ML-r2SCAN+rVV10 gives monoclinic CrSe₃ in P2₁/c an electron density of states mass of 2.06 m_e.